Surrogate-model predictions

At the estimated DFT-HSE06 level, B on Ge's site next to interstitial Cr in diamond-cubic Ge (Fd-3m) shows a complex binding energy (positive = bound) for neutral pair from neutral constituents of 1.15 eV.